In$_{2}$Se (space group R$\bar{3}$) by ML-PBEsol+SOC -> electron-phonon resistivity at 300 K 66 μΩ cm
PtSnTi (space group P$\bar{6}$2m) by ML-r2SCAN -> electron-phonon resistivity at 300 K 96 μΩ cm
CoMo$_{4}$Si (space group P4/mcc) by ML-r2SCAN -> electron-phonon resistivity at 300 K 69 μΩ cm
AuNiTe (space group C2/m) by ML-r2SCAN -> electron-phonon resistivity at 300 K 31.3 μΩ cm